Approximate values: calculated results with some random noise added.

Question: For a pair made of Mg replacing Zr and Ti replacing Zr in monoclinic zirconium(IV) oxide, what is the E$_b$ (positive = bound) for (Mg$_\text{Zr}$–Ti$_\text{Zr}$)$^{3-}$ formed from Mg$_\text{Zr}^{2-}$ + Ti$_\text{Zr}^{-}$ in approximate r²SCAN? Answer: about -0.8 eV.
Applied to a pair made of Hf replacing Ga and Zn replacing Ga in beta-gallium sesquioxide, approximate HSE gives the E$_b$ (positive = bound) for Fermi level at the conduction band minimum as 1.1 eV.
The approximate HSE functional places the E$_b$ (positive = bound) for (Mn$_\text{Ga}$–Zn$_\text{Ga}$)$^{-}$ formed from Mn$_\text{Ga}^{0}$ + Zn$_\text{Ga}^{-}$ for a pair made of Mn replacing Ga and Zn replacing Ga in wurtzite gallium mononitride at about 0.49 eV.
Note on a pair made of C replacing P and H in an interstitial position in zinc-blende indium monophosphide: E$_b$ (positive = bound) for Fermi level at the valence band maximum with approximate HSE is about 1.68 eV.
Result for a pair made of N replacing O and Li in an interstitial position in β-gallium sesquioxide (#12), approximate HSE level, E$_b$ (positive = bound) for (N$_\text{O}$–Li$_\text{i}$)$^{+}$ formed from N$_\text{O}^{0}$ + Li$_\text{i}^{+}$: about 0.38 eV.
Question: For a pair made of W replacing Mo and a Mo vacancy in molybdenite (moly disulfide) (#194) (remark: W_Mo–v_Mo(-3) may not be converged; v_Mo(-3) may not be converged), what is the E$_b$ (positive = bound) for (W$_\text{Mo}$–V$_\text{Mo}$)$^{3-}$ formed from W$_\text{Mo}^{0}$ + V$_\text{Mo}^{3-}$ in approximate r²SCAN? Answer: -0.1 eV.
The predicted E$_b$ (positive = bound) for Fermi level at the conduction band minimum for a pair made of C replacing O and Sn replacing Si in α-quartz silicon(IV) oxide (remark: C_O–Sn_Si(-2) has rearranged away from the named sites), using approximate HSE, is -0.05 eV.
When a pair made of Si replacing Hf and Ti replacing Hf in ferroelectric orthorhombic hafnium(IV) oxide (remark: Si_Hf–Ti_Hf(-4) may not be converged) is treated with approximate PBE0, the E$_b$ (positive = bound) for (Si$_\text{Hf}$–Ti$_\text{Hf}$)$^{4-}$ formed from Si$_\text{Hf}^{2-}$ + Ti$_\text{Hf}^{2-}$ is -0.4 eV.
The short answer is that the approximate HSE E$_b$ (positive = bound) for (C$_\text{Si}$–Zn$_\text{Si}$)$^{0}$ formed from C$_\text{Si}^{0}$ + Zn$_\text{Si}^{0}$ for a pair made of a substitutional C impurity and a substitutional Zn impurity in diamond cubic elemental silicon is 0.8 eV.
The entry for a pair made of F replacing O and Ti replacing Hf in hafnium(IV) silicate (#141) (remark: some electrons of F_O–Ti_Hf(-4) may be the host's own; the host may rearrange around F_O(-1)) records the approximate HSE E$_b$ (positive = bound) for (F$_\text{O}$–Ti$_\text{Hf}$)$^{4-}$ formed from F$_\text{O}^{-}$ + Ti$_\text{Hf}^{2-}$ + e⁻ as about -0.70 eV.
Using approximate HSE, we find that the E$_b$ (positive = bound) for (N$_\text{O}$–Ti$_\text{Zr}$)$^{5+}$ formed from N$_\text{O}^{5+}$ + Ti$_\text{Zr}^{0}$ for a pair made of N replacing O and Ti replacing Zr in m-zirconium(IV) oxide (remark: N_O–Ti_Zr(+5) may not be converged) is about 0.98 eV.
Turning to a pair made of Al replacing Si and B replacing Si in β-trisilicon tetranitride, the approximate r²SCAN E$_b$ (positive = bound) for (Al$_\text{Si}$–B$_\text{Si}$)$^{2-}$ formed from Al$_\text{Si}^{-}$ + B$_\text{Si}^{-}$ amounts to -1.05 eV.
Result for a pair made of B replacing C and P replacing C in 4H-carborundum, approximate HSE level, E$_b$ (positive = bound) for Fermi level in the middle of the gap: 1.0 eV.
The table lists the approximate HSE E$_b$ (positive = bound) for (La$_\text{Hf}$–Y$_\text{Hf}$)$^{2-}$ formed from La$_\text{Hf}^{-}$ + Y$_\text{Hf}^{-}$ for a pair made of La replacing Hf and Y replacing Hf in o-hafnium(IV) oxide (#29) as about -0.30 eV.
The value we adopt for the approximate HSE E$_b$ (positive = bound) for Fermi level in the middle of the gap of a pair made of B replacing Si and C replacing O in alpha-quartz silicon(IV) oxide is 1.7 eV.
The table lists the approximate HSE E$_b$ (positive = bound) for (Si$_\text{C}$–vanadium$_\text{Si}$)$^{2+}$ formed from Si$_\text{C}^{+}$ + vanadium$_\text{Si}^{+}$ for a pair made of a Si-on-C antisite and vanadium replacing Si in 4H-carborundum (#186) as 1.22 eV.
